Surrogate-model predictions

{"formula": "Pt2Si(112) [I4/mmm] on BaTiO3(110) [P4mm]", "xc": "ML-predicted r2SCAN+rVV10", "remark": "this method failed a lab check: work of separation", "work of separation [J/m2]": 1.38}
{"formula": "tetragonal zirconia-type ZrO2(001) covered by Ba(110)", "xc": "ML-predicted r2SCAN+rVV10", "remark": "this method failed a lab check: a work of adhesion's change between two substrates", "work of separation [J/m2]": 1.28}
{"formula": "Th(100) [Fm-3m] on InP(110) [F-43m]", "xc": "ML-predicted r2SCAN+rVV10", "remark": "this method failed a lab check: work of separation", "work of separation [J/m2]": 2.34}
{"formula": "Pm-3m HoTl(110) on Fm-3m NdTe(100)", "xc": "ML-predicted r2SCAN+rVV10", "work of separation [J/m2]": 1.18}
{"formula": "NbRh3(110) [Pm-3m] on PrAlO3(11-20) [R-3c]", "xc": "ML-predicted r2SCAN+rVV10", "remark": "this method failed a lab check: work of separation", "work of separation [J/m2]": 2.42}
{"formula": "C2/c SnNb2O6(100) on P3121 AlPO4(10-10)", "xc": "ML-predicted r2SCAN+rVV10", "work of separation [J/m2]": 0.3}
{"formula": "CaTiO3(001) covered by V(110)", "xc": "ML-predicted r2SCAN+rVV10", "remark": "this method failed a lab check: a work of adhesion's change between two substrates", "work of separation [J/m2]": 2.52}
{"formula": "In4Se3(010) [Pnnm] on GaSb(100) [F-43m]", "xc": "ML-predicted r2SCAN+rVV10", "work of separation [J/m2]": 0.33}
{"formula": "MgAl2O4(110) [Fd-3m] on NdRhO3(001) [Pnma]", "xc": "ML-predicted r2SCAN+rVV10", "work of separation [J/m2]": 2.6}
{"formula": "MnIr(110) [P4/mmm] on GeSe(100) [Pnma]", "xc": "ML-predicted r2SCAN+rVV10", "remark": "this method failed a lab check: work of separation", "work of separation [J/m2]": 1.99}
{"formula": "CuAlO2(01-12) [R-3m] on LaInO3(001) [Pnma]", "xc": "ML-predicted r2SCAN+rVV10", "work of separation [J/m2]": 1.67}
{"formula": "Sr2Nb2O7(010) [Cmc21] on Si3N4(10-10) [P31c]", "xc": "ML-predicted r2SCAN+rVV10", "work of separation [J/m2]": 2.09}
{"formula": "TmIn3(110) [Pm-3m] on RuTe2(110) [Pa-3]", "xc": "ML-predicted r2SCAN+rVV10", "remark": "this method failed a lab check: work of separation", "work of separation [J/m2]": 1.99}
{"formula": "IrO2(100) [P42/mnm] on RbBr(100) [Fm-3m]", "xc": "ML-predicted r2SCAN+rVV10", "remark": "this method failed a lab check: work of separation", "work of separation [J/m2]": 0.41}
{"formula": "PtGe(011) [Pnma] on TiN(100) [Fm-3m]", "xc": "ML-predicted r2SCAN+rVV10", "work of separation [J/m2]": 1.35}
{"formula": "Tc(10-11) [P63/mmc] on AlInP2(100) [P-4m2] [zincblende (110)]", "xc": "ML-predicted r2SCAN+rVV10", "remark": "this method failed a lab check: work of separation", "work of separation [J/m2]": 3.2}